Estimates for ideal, clean interfaces

estimated r2SCAN+rVV10 predicts that PdGe(101) [Pnma] on an Y4C5(010) [Pbam] substrate has a W_sep of 2.37 J/m2.
estimated r2SCAN+rVV10 predicts that Fd-3m YPt2(111) on P21/c MoO2(10-1) has a W_sep of 3.34 J/m2.
estimated r2SCAN+rVV10 predicts that Cs2PbCl6(111) [Fm-3m] on a Rb2O(111) [Fm-3m] substrate has a W_sep of 0.84 J/m2.
estimated r2SCAN+rVV10 gives NbSi2(0001) [P6222] on a Si2CN4(100) [Aea2] substrate (remark: this method failed a lab check: work of separation) a W_sep of 1.74 J/m2.
estimated r2SCAN+rVV10 predicts that ZrGe(001) [Pnma] on a Pt(111) [Fm-3m] substrate has a W_sep of 3.8 J/m2.
estimated r2SCAN+rVV10 gives Ir(111) [Fm-3m] on a Sr2NI(10-14) [R-3m] substrate (remark: this method failed a lab check: work of separation) a W_sep of 1.8 J/m2.
estimated r2SCAN+rVV10 predicts that HfSi2(010) [Cmcm] on a NbAs2(20-1) [C2/m] substrate has a W_sep of 2.78 J/m2.
estimated r2SCAN+rVV10 predicts that Cs2P3(001) [Fmmm] on a TcP3(100) [Pnma] substrate has a W_sep of 0.39 J/m2.
estimated r2SCAN+rVV10 predicts that GdAlO3(100) [Pnma] on an InGaSb2(100) [P-4m2] [zincblende (110)] substrate has a W_sep of 0.38 J/m2.
estimated r2SCAN+rVV10 predicts that ScAl3(110) [Pm-3m] on a Zn2SnO4(001) [Imma] [spinel (100)] substrate (remark: this method failed a lab check: work of separation) has a W_sep of 2.53 J/m2.
estimated r2SCAN+rVV10 gives Ni3Sn4(100) [C2/m] on a NbC(100) [Fm-3m] substrate a W_sep of 2.56 J/m2.
estimated r2SCAN+rVV10 gives ZrTe3(001) [P21/m] on a LaMg(100) [Pm-3m] substrate a W_sep of 1.98 J/m2.
estimated r2SCAN+rVV10 predicts that Fm-3m TaC(100) on Immm V3B4(110) has a W_sep of 3.89 J/m2.
estimated r2SCAN+rVV10 gives HoTe(100) [Fm-3m] on a MgMoN2(10-12) [P63/mmc] substrate (remark: this method failed a lab check: work of separation) a W_sep of 1.5 J/m2.
estimated r2SCAN+rVV10 gives KH(110) [Fm-3m] on a BaSrTi2O6(100) [I4mm] [perovskite (110)] substrate a W_sep of 0.75 J/m2.
estimated r2SCAN+rVV10 gives Co2MnSi(110) [Fm-3m] on an OsAs2(010) [Pnnm] substrate (remark: this method failed a lab check: work of separation) a W_sep of 2.71 J/m2.